{"compound": "Ba3MoO6", "space_group": "Fm-3m", "system": "(100) surface", "method": "an ML model of the study of adsorption in HSE06+D4 (starting from r2SCAN's structures)", "HSE06-D4 adsorption energy of H2O [eV]": -0.95}
{"compound": "amorphous Ge37Si5S21Bi37", "method": "ML-r2SCAN+rVV10", "remark": "a learned potential made the glass", "mass density (ρ) [g/cc]": 5.72}